ML estimates for materials that may not exist

Rh(111) bonded to LaAlO3(11−20) by ML-r2SCAN+rVV10 with HSE06 band edges → n-type Schottky barrier 2.03 eV
Hf(0001) bonded to GaN(10−10) by ML-r2SCAN+rVV10 with HSE06 band edges → n-type Schottky barrier 0.89 eV